CaAgCoF6 [Pc]
functional: ML-r2SCAN+U
effective mass of electrons: 33 mₑ

orthorhombic MgSb₂S₄ [Pnma]
functional: ML-hybrid DFT (HSE06)
optical permittivity ε_opt: 7.71